Properties predicted by machine learning for real and hypothetical materials (not calculations).

1. ThO₂(111) on AlN(10-10): ML-r2SCAN+rVV10 with HSE06 band edges VBO (ThO₂ − AlN) -1.24 eV
2. Na₂O(111) on LaOF(100): ML-r2SCAN+rVV10 with HSE06 band edges VBO (Na₂O − LaOF) 0.82 eV
3. MgTe₂(100) on cubic ZnS(110): ML-r2SCAN+rVV10 with HSE06 band edges VBO (MgTe₂ − ZnS) 1.05 eV
4. KBiS₂(10-14) on SiS₂(010): ML-r2SCAN+rVV10 with HSE06 band edges VBO (KBiS₂ − SiS₂) 1.88 eV
5. P63/mmc Al5C3N(0001) on Fm-3m LiCl(100): ML-r2SCAN+rVV10 with HSE06 band edges VBO (Al₅C₃N − LiCl) 3.09 eV
6. ZnF₂(100) on CdF₂(111), coincidence cell 2: ML-r2SCAN+rVV10 with HSE06 band edges VBO (ZnF₂ − CdF₂) 0.22 eV
7. LuNbO₄(110) on ZnGa₂S₄(100): ML-r2SCAN+rVV10 with HSE06 band edges VBO (LuNbO₄ − ZnGa₂S₄) 0.92 eV
8. CaCd₂Sb₂(0001) on CrGeTe₃(0001): ML-r2SCAN+rVV10 with HSE06 band edges VBO (CaCd₂Sb₂ − CrGeTe₃) 0.76 eV